Approximate values from a learned model (not calculations)

| compound | space group | case | theory | remark | result |
|---|---|---|---|---|---|
| Fmmm Rb2P3(011) on F-43m GaP(111)B | - | - | ML-r²SCAN+rVV10 | this method failed a lab check | W_sep 0.7 J m⁻² |
| Ni₃Mo₂O₈(SeO₃) | No. 2 | (001) face | ML-r2SCAN meta-GGA | - | ionisation energy 6.8 eV |